# Machine-learning estimates for materials that may not exist

According to ML-PBEsol, a (213̄0)-oriented hexagonal Sc₃Hf₂Ir₄N₃ surface (P6₃mc, No. 186) has a surface energy of 2.27 J/m². At the ML-HSE06 level, monoclinic Ca₂NbN₃ (Cc, No. 9) shows an estimated band gap of 2.91 eV. At the ML-HSE06+D3 level, monoclinic Zn₂(SH)SBr (P2₁/m, No. 11) shows an estimated band gap of 3.87 eV. At the ML-r²SCAN with HSE06 band edges level, Pt2Sn3 on ZnTe(001) (remark: this method failed a lab check) shows an electron barrier of 1.25 eV. At the ML-r2SCAN level, a LaRh₃/Ge (110) Schottky junction shows an interface energy of -0.69 J/m². At the ML-HSE06 level, amorphous Si58Al27Sc15 oxide (remark: a learned potential made the glass) shows an estimated gap with tail states of 5.65 eV. At the ML-G0W0 with spin-orbit coupling level, tetragonal MgGe₃Te₄ (P4̄m2, No. 115) shows an estimated band gap of 0.70 eV. At the ML-r²SCAN+rVV10 with HSE06 band edges level, the polar orthorhombic hafnia-structured HfO₂ (110)–Ga (010) interface shows an electron barrier of 2.34 eV. At the ML-r2SCAN level, a (100)-oriented triclinic PZT 80/20 surface (P1, No. 1) shows an ionization energy of 5.45 eV. According to ML-r²SCAN+rVV10, monoclinic Cs₃RbZr₂Br₈F₄ (C2/m, No. 12) has an electron effective mass of 5.9 electron masses. At the ML-r²SCAN and r²SCAN+rVV10 level, rhombohedral KYSe₂ (R3̄m, No. 166) shows a static dielectric constant of 11.0. According to ML-HSE06, monoclinic LuAl₂(PO₄)₃ (C2, No. 5) has an electronic permittivity of 2.39. At the ML-RPBE level, a (201̄)-oriented monoclinic RuPd₃Fe₂ surface (C2/m, No. 12) shows an adsorption energy of OOH by RPBE of 3.35 eV. At the ML-r²SCAN+rVV10 level, BiOBr monolayer on a Ni (100) electrode shows a unrelaxed work of separation of 0.70 J/m². According to ML-r²SCAN+rVV10, I41md NbAs(001) on P63/mcm Hf5Ge3(0001) (remark: this method failed a lab check) has a work of separation of 4.11 J/m². According to ML-r²SCAN+rVV10 with HSE06 band edges, MoSSe monolayer (Se side down) on a Zr (101̄0) electrode (remark: this method failed a lab check) has an electron barrier of 0.82 eV. At the ML-r²SCAN+rVV10 with HSE06 band edges level, the cubic GaSb (110)/cubic perovskite KTaO₃ (110) interface shows a valence offset (film less substrate) of 3.64 eV. According to ML-r2SCAN, a (0001)-oriented trigonal RaPtTeO₆ surface (P312, No. 149) has a surface energy of 0.89 J/m². At the ML-r²SCAN+rVV10 with HSE06 band edges level, rock-salt NbN (100) deposited on orthorhombic Cu₂CdGeS₄ (010) (remark: this method failed a lab check) shows an electron barrier of 0.39 eV. According to ML-r2SCAN, the Sr₃Tc/a-Al₂O₃ interface (remark: a learned potential made the glass) has a unrelaxed work of separation of 2.44 J/m². At the ML-r²SCAN+U level, Sr3CoInO6 (C2/c) shows a shear modulus of 65 GPa. According to ML-r²SCAN+rVV10, Ir(111) on RuSi(110) (caesium chloride structure) (remark: this method failed a lab check) has a work of separation of 4.57 J/m². At the ML-r²SCAN+rVV10 with HSE06 band edges level, tetragonal MoO₂ (100) deposited on orthorhombic SrCaGe (001) (remark: this method failed a lab check) shows an electron barrier of 0.78 eV. According to ML-r2SCAN, a neutral Tl vacancy (V_{Tl}) in cubic Fr₂TlInF₆ (Fm3̄m, No. 225) (Tl-rich) has a formation energy of 3.00 eV. According to ML-r2SCAN, monoclinic Ag₃P₁₁ (Cm, No. 8) has a shear modulus of 35.5 GPa. At the ML-HSE06 level, monoclinic Sr(SeCN)₂ (C2/c, No. 15) shows an estimated band gap of 4.52 eV. At the ML-r²SCAN+rVV10 level, a triclinic HfZrO₄ (001) [baddeleyite (001)]/B1 MgO (100) junction (remark: this method failed a lab check) shows a work of separation of 1.60 J/m². At the ML-r2SCAN level, orthorhombic PtMg₇Cu₂Te₂ (Cmme, No. 67) shows a shear modulus of 23.0 GPa. At the ML-r²SCAN+rVV10 level, the TaN-terminated Ta₂N (101̄1)–Ni (001) interface (remark: this method failed a lab check) shows a work of separation of 3.62 J/m². At the ML-r2SCAN level, a dilute N impurity in face-centered cubic elemental silver shows a heat of solution from its element of 2.74 eV. At the ML-r²SCAN+rVV10 level, a cubic ZrOS (110)/cubic CdS (110) junction, lattice match 2 (remark: this method failed a lab check) shows a work of separation of 0.87 J/m². According to ML-r²SCAN+rVV10, orthorhombic Ba₅B₄Te₄S₇ (Imm2, No. 44) has a shear modulus of 14.6 GPa.